A fitted model's guesses for possibly hypothetical materials (not simulated directly):

Q: What does ML-r2SCAN give for O8RbRe2Tl [I-4, No. 82]?
A: The static dielectric constant is 8.6.